Pm-3m Ni3Si(111) on F-43m InAs(110), fit 2 by ML-r2SCAN+rVV10 with HSE06 band edges (remark: this method failed a lab check) -> φBn -0.54 eV
PdSi(011) contact to ZnSe(100), fit 2 by ML-r2SCAN+rVV10 with HSE06 band edges (remark: this method failed a lab check) -> φBn 0.98 eV